Estimates for ideal, clean interfaces

[surrogate r2SCAN+rVV10] Pm-3m VTc(100)/Pm-3m Ti₃AlN(111) junction: W_sep = 5.05 J/m2
[surrogate r2SCAN+rVV10] Pm-3m ZrRu(111)/Pm-3m LaCd(110) junction: W_sep = 3.3 J/m2
[surrogate r2SCAN+rVV10] Pa-3 PdAs2(100) on Fm-3m Ir(100): W_sep = 3.46 J/m2
[surrogate r2SCAN+rVV10] Fm-3m Al(111)/Fm-3m YH₂(111) junction: W_sep = 1.46 J/m2
[surrogate r2SCAN+rVV10] I4/mcm CuAl₂(101)/Pm-3m MgAu(110) junction: W_sep = 2.04 J/m2
[surrogate r2SCAN+rVV10] Fm-3m Pt(111)/Fm-3m RbI(100) junction (remark: this method failed a lab check: work of separation): W_sep = 0.68 J/m2
[surrogate r2SCAN+rVV10] P63/mmc NiSb(10-11) on I-42d MgSiAs2(001) (remark: this method failed a lab check: work of separation): W_sep = 1.82 J/m2
[surrogate r2SCAN+rVV10] P6/mmm SrPd₅(11-21)/Cmc2₁ WP₂(010) junction: W_sep = 2.75 J/m2
[surrogate r2SCAN+rVV10] Pm-3n Nb₃Sn(110)/R-3m B₆As(10-11) junction (remark: this method failed a lab check: work of separation): W_sep = 5.2 J/m2
[surrogate r2SCAN+rVV10] Fm-3m ZrN(100) on F-43m YPtSb(110) (remark: this method failed a lab check: work of separation): W_sep = 1.77 J/m2
[surrogate r2SCAN+rVV10] Fm-3m NdSb(100)/P-3m1 NiTe₂(0001) junction: W_sep = 0.83 J/m2
[surrogate r2SCAN+rVV10] Pm-3m ZrRh₃(110)/Pmn2₁ AgCd₂GaS₄(100) junction (remark: this method failed a lab check: work of separation): W_sep = 2.26 J/m2
[surrogate r2SCAN+rVV10] P-4m2 AlInAs₂(001) [zincblende (100)]/P4mm BaTiO₃(100) junction: W_sep = 1.19 J/m2
[surrogate r2SCAN+rVV10] Pm-3m RuAl(110)/Pm-3m TiTc(100) junction: W_sep = 4.61 J/m2
[surrogate r2SCAN+rVV10] F-43m AlAs(110) on P4/nmm LaOF(100): W_sep = 1.85 J/m2
[surrogate r2SCAN+rVV10] Fm-3m PtSn₂(110)/Fm-3m Na₂Se(110) junction (remark: this method failed a lab check: work of separation): W_sep = 0.81 J/m2
[surrogate r2SCAN+rVV10] Pnma SrCaSi(100)/Fm-3m CaF₂(111) junction: W_sep = 0.43 J/m2
[surrogate r2SCAN+rVV10] I4/mcm Zr₂Si(001)/Fm-3m Ir₂P(110) junction: W_sep = 4.71 J/m2
[surrogate r2SCAN+rVV10] P6₃/mmc Ta₄AlC₃(0001)/I4₁/a BaWO₄(001) junction (remark: this method failed a lab check: work of separation): W_sep = 1.27 J/m2
[surrogate r2SCAN+rVV10] Pnma SnS(100) on Fm-3m SrS(100): W_sep = 0.38 J/m2
[surrogate r2SCAN+rVV10] P4/nmm ZrS(001)/I4/mcm W₂B(101) junction: W_sep = 3.01 J/m2
[surrogate r2SCAN+rVV10] Fm-3m HfN(100) on P63/mmc Mg(0001): W_sep = 1.39 J/m2
[surrogate r2SCAN+rVV10] Pm-3m VTc(110) on Fd-3m Ca2Ta2O7(110) (remark: this method failed a lab check: work of separation): W_sep = 1.01 J/m2
[surrogate r2SCAN+rVV10] P6/mmm HfB2(10-11) on Pm-3m ScF3(100) (remark: this method failed a lab check: work of separation): W_sep = 0.86 J/m2
[surrogate r2SCAN+rVV10] Fm-3m Yb(111)/Fd-3m LaRh₂(100) junction: W_sep = 2.53 J/m2
[surrogate r2SCAN+rVV10] Ia-3 Y2O3(110) on Ia-3 Tm2O3(110): W_sep = 2.92 J/m2
[surrogate r2SCAN+rVV10] Im-3m Na(111)/Pm-3m TmTl(111) junction: W_sep = 1.09 J/m2
[surrogate r2SCAN+rVV10] P63/mmc Hf2S(0001) on Fddd TiSi2(111): W_sep = 3.78 J/m2
[surrogate r2SCAN+rVV10] P4₂/mnm MgH₂(100)/R3c ZnSnO₃(11-20) junction: W_sep = 2.51 J/m2
[surrogate r2SCAN+rVV10] Fm-3m ScSb(100)/Fm-3m Au(110) junction: W_sep = 1.7 J/m2
[surrogate r2SCAN+rVV10] Fd-3m LaPt₂(111)/P2₁2₁2₁ BaGeO₃(001) junction (remark: this method failed a lab check: work of separation): W_sep = 1.21 J/m2
[surrogate r2SCAN+rVV10] P-6m2 TaN(10-10)/Pnma GdAlO₃(100) junction (remark: this method failed a lab check: work of separation): W_sep = 1.52 J/m2